- Eu1 Gd2 Te4 (Pnma): ML-r2SCAN+SOC r2SCAN band gap with spin-orbit coupling 0.1 eV
- Co1 Cu1 S4 Sn1 (Imma): ML-r2SCAN+SOC r2SCAN band gap with spin-orbit coupling 0.6 eV
- Cl1 Po4 Re3 (P-1): ML-r2SCAN+SOC r2SCAN band gap with spin-orbit coupling 0.3 eV
- MgIn2Te2Se2 (C2): ML-r2SCAN+SOC r2SCAN band gap with spin-orbit coupling 1.5 eV
- Ac1 As4 Cd2 Np1 (P2/m): ML-r2SCAN+SOC r2SCAN band gap with spin-orbit coupling 0.2 eV
- SrHf(AsO4)2 (P-3): ML-r2SCAN+SOC r2SCAN band gap with spin-orbit coupling 4.7 eV
- Bi1 Cu1 Pt1 Se3 (P212121): ML-r2SCAN+SOC r2SCAN band gap with spin-orbit coupling 0.3 eV
- Mo16 S31 (R3m): ML-r2SCAN+SOC r2SCAN band gap with spin-orbit coupling 0.5 eV
- As2 Cs3 La1 O8 (P-3m1): ML-r2SCAN+SOC r2SCAN band gap with spin-orbit coupling 4.8 eV
- Ag1 As2 Ga3 S2 (P-4m2): ML-r2SCAN+SOC r2SCAN band gap with spin-orbit coupling 0.7 eV
- Au2 Ca1 O6 Se2 (P-3): ML-r2SCAN+SOC r2SCAN band gap with spin-orbit coupling 2.3 eV
- K1 La1 O6 Pa1 Rb1 (P1): ML-r2SCAN+SOC r2SCAN band gap with spin-orbit coupling 2.2 eV
- K2 S6 Si2 (P21/c): ML-r2SCAN+SOC r2SCAN band gap with spin-orbit coupling 2.9 eV
- Cs2 Se4 U1 (C2/c): ML-r2SCAN+SOC r2SCAN band gap with spin-orbit coupling 0.4 eV
- BaPd(MoO3)2 (C2/c): ML-r2SCAN+SOC r2SCAN band gap with spin-orbit coupling 1.5 eV
- In1 Na1 Se4 Sn1 (I-4): ML-r2SCAN+SOC r2SCAN band gap with spin-orbit coupling 2.0 eV
- B1 Cl4 Li1 (P21/m): ML-r2SCAN+SOC r2SCAN band gap with spin-orbit coupling 6.5 eV
- Cs4BeF6 (Cm): ML-r2SCAN+SOC r2SCAN band gap with spin-orbit coupling 6.5 eV
- Ge1 N2 O2 Y2 (P-3m1): ML-r2SCAN+SOC r2SCAN band gap with spin-orbit coupling 3.1 eV
- O6 W1 Y3 (R-3): ML-r2SCAN+SOC r2SCAN band gap with spin-orbit coupling 1.8 eV
- C18H16At2N2O10 (P-1): ML-r2SCAN+SOC r2SCAN band gap with spin-orbit coupling 2.3 eV
- BiScSiO5 (C2/c): ML-r2SCAN+SOC r2SCAN band gap with spin-orbit coupling 2.9 eV
- Ca1 Cd1 Na2 Sb2 (Pmc21): ML-r2SCAN+SOC r2SCAN band gap with spin-orbit coupling 0.5 eV
- Al1 F6 Na1 Rb2 (R-3m): ML-r2SCAN+SOC r2SCAN band gap with spin-orbit coupling 8.1 eV
- La2 Li2 Sb2 Se11 Sn3 (R3m): ML-r2SCAN+SOC r2SCAN band gap with spin-orbit coupling 0.4 eV
- In2 Mg1 P4 (I-42d): ML-r2SCAN+SOC r2SCAN band gap with spin-orbit coupling 1.3 eV
- ordered Na2Sr0.5Ca0.5Br2Cl2 (Imm2): ML-r2SCAN+SOC r2SCAN band gap with spin-orbit coupling 5.4 eV
- Cs2 I5 Pa1 Se1 (I4mm): ML-r2SCAN+SOC r2SCAN band gap with spin-orbit coupling 1.5 eV
- ordered BaZn0.75Hg0.25P14 (P-1): ML-r2SCAN+SOC r2SCAN band gap with spin-orbit coupling 1.4 eV
- wurtzite-stannite Cu2ZnSiS4: ML-r2SCAN+SOC r2SCAN band gap with spin-orbit coupling 1.8 eV
- N16H16CaO5S (Cmc21): ML-r2SCAN+SOC r2SCAN band gap with spin-orbit coupling 4.5 eV
- Ge2 O1 S1 (P21/m): ML-r2SCAN+SOC r2SCAN band gap with spin-orbit coupling 1.5 eV